Approximate values from a learned model for possibly hypothetical materials (not simulated directly):

1. two-layer NbOsTe4: ML-r2SCAN+rVV10 (remark: this method failed a lab check) work of separation 0.374 J/m²